A fitted model's guesses for possibly hypothetical materials (not first-principles results)

We ran ML-r2SCAN meta-GGA on CaY2Sn9 (R-3m) and found that its free-carrier plasma frequency is 4.68 eV.
We ran ML-r2SCAN meta-GGA on Sr5Ti6Al5In6W (Pc) and found that its free-carrier plasma frequency is 1.61 eV.
We ran ML-r2SCAN meta-GGA on TbPtGa (Pnma) and found that its free-carrier plasma frequency is 4.00 eV.
We ran ML-r2SCAN meta-GGA on LiYAu4 (F-43m) and found that its free-carrier plasma frequency is 4.63 eV.
We ran ML-r2SCAN meta-GGA on Sc4Mg5Ag2 (P2/m) and found that its free-carrier plasma frequency is 3.03 eV.
We ran ML-r2SCAN meta-GGA on Ag5TeO6 (C2/m) and found that its free-carrier plasma frequency is 1.56 eV.
We ran ML-r2SCAN meta-GGA on Y3C2Bi (P6_3/mmc) and found that its free-carrier plasma frequency is 4.16 eV.
We ran ML-r2SCAN+rVV10 on SrCa2Sn (R-3m) and found that its free-carrier plasma frequency is 1.30 eV.
When ScPd8Ga2 (C2/m) is calculated with ML-r2SCAN meta-GGA, the free-carrier plasma frequency is 3.98 eV.
When Sc4ZnBi (P4/mmm) is calculated with ML-r2SCAN meta-GGA, the free-carrier plasma frequency is 2.52 eV.
We ran ML-r2SCAN meta-GGA on V4PdZn (Cmc2_1) and found that its free-carrier plasma frequency is 2.47 eV.
We ran ML-r2SCAN meta-GGA on CaCuSn2 (Cmcm) and found that its free-carrier plasma frequency is 4.70 eV.
We ran ML-r2SCAN, from the Fermi surface on Pm12Ga4Cu2PS18 (Cmm2) and found that its mean plasma energy ħω_p is 1.84 eV.
When VTa5N6 (C2/m) is calculated with ML-r2SCAN meta-GGA, the intraband plasma energy at the r2SCAN level is 4.21 eV.
We ran ML-r2SCAN, from the Fermi surface on Sc9AlSi12Ni9 (Imm2) and found that its mean plasma energy ħω_p is 2.37 eV.
We ran ML-r2SCAN meta-GGA on Sc3As4 (P3_112) and found that its free-carrier plasma frequency is 2.94 eV.
We ran ML-r2SCAN meta-GGA on Ta3Mn8Si (P3m1) and found that its free-carrier plasma frequency is 1.25 eV.
We ran ML-r2SCAN meta-GGA on Mg4PdSn2 (Cmmm) and found that its free-carrier plasma frequency is 5.30 eV.
When Sr2La6Al3Pt6 (Pmmm) is calculated with ML-r2SCAN meta-GGA, the free-carrier plasma frequency is 2.55 eV.
When EuZn2As2 (P-3m1) is calculated with ML-r2SCAN meta-GGA, the free-carrier plasma frequency is 1.04 eV.
We ran ML-r2SCAN+rVV10 on SrCa4La3Ru4 (P4/nmm) and found that its free-carrier plasma frequency is 2.45 eV.
When Pd6GaAl5 (Imm2) is calculated with ML-r2SCAN meta-GGA, the free-carrier plasma frequency is 6.63 eV.
We ran ML-r2SCAN meta-GGA on Sc2ZrTaN5 (P6_3/mmc) and found that its free-carrier plasma frequency is 1.39 eV.
We ran ML-r2SCAN meta-GGA on Ni5Si2 (C2/c) and found that its free-carrier plasma frequency is 3.48 eV.